Surrogate-model predictions

germanium, Ga on Ge's site next to Zn on Ge's site by ML-HSE06 -> binding energy associated with Ga_Ge(-1) + Zn_Ge(-2) → Ga_Ge–Zn_Ge(-3) -0.88 eV
monoclinic HfO2, extra N atom between lattice sites directly beside a single Y atom replacing Hf by ML-HSE06 -> binding energy (positive if they attract) (Y_Hf(-1) + N_i(+3) → Y_Hf–N_i(+2)) 1.08 eV
bixbyite In2O3 in Ia-3, Ba on the In sublattice with Be occupying one In site as its nearest neighbour by ML-HSE06 -> pair binding energy at total charge -2 0.21 eV
α-quartz SiO2, Re on Si's site next to interstitial Na by surrogate HSE06 -> binding energy (positive if they attract) (Re_Si(+2) + Na_i(+1) → Re_Si–Na_i(+3)) -1.36 eV
tetragonal SrTiO3, 1NN complex of the Be-on-Ti substitution with Fe occupying one Sr site by estimated HSE06 -> neutral complex dissociation energy 0.86 eV
bulk 2H-WS2, substitutional Sn on the W site immediately neighbouring substitutional In on the W site by surrogate HSE06 -> binding energy with the Fermi level at the conduction band's bottom -1.72 eV
diamond cubic Si in Fd-3m, extra Ni atom between lattice sites and Pd substituting for Si side by side by surrogate HSE06 -> binding energy of the complex formed via Pd_Si(+1) + Ni_i(0) → Pd_Si–Ni_i(+1) 0.41 eV
4H-SiC, Sc on Si's site next to interstitial H by ML-HSE06 -> stabilization energy of the pair in Sc_Si(-1) + H_i(-1) → Sc_Si–H_i(-2) -0.02 eV
zinc-blende ZnS, 1NN complex of the Ni interstitial with the Ag-on-Zn substitution by estimated HSE06 -> pair binding energy (Ag_Zn(-1) + Ni_i(0) → Ag_Zn–Ni_i(-1)) 0.31 eV
InGaZnO4 in P2/m, Ca_Ga substitutional defect with the Te_O substitutional defect as its nearest neighbour, an ordered alloy by estimated HSE06 -> binding energy of the pair in charge state +4 2.27 eV
wurtzite GaN in P63mc, P in place of one Ga atom beside Hf on the Ga site by ML-HSE06 -> neutral binding energy 0.61 eV
wurtzite ZnO in P63mc, nearest-neighbor pair of a Sc_Zn substitution and a C_O substitution by ML-predicted HSE06 -> binding energy for all-neutral constituents 1.21 eV
zinc-blende GaP, first-neighbour pair formed by Sr substituting for Ga and the Cd_Ga substitutional defect by surrogate HSE06 -> association energy for Cd_Ga(-1) + Sr_Ga(+1) → Cd_Ga–Sr_Ga(0) 0.45 eV
zircon, ZrSiO4, Cu_i defect as a nearest neighbour of the Ca-on-Si substitution by ML-estimated HSE06 -> binding energy evaluated at mid-gap 1.28 eV
litharge-type SnO, interstitial Be next to interstitial Cr by estimated HSE06 -> binding energy (positive if they attract) (Fermi level at mid-gap) 0.08 eV
anatase (TiO2), silicon on the oxygen site beside magnesium replacing a titanium atom by ML-HSE06 -> fixed-charge binding energy (q = 0) 0.92 eV